Approximate values from a learned model for real and hypothetical materials

Ba6Pd5O15 in C2, No. 5, oxygen vacancy; ML-r²SCAN with HSE06 band edges (remark: further charges may be stable); (0/+1) level relative to the valence band maximum 0.92 eV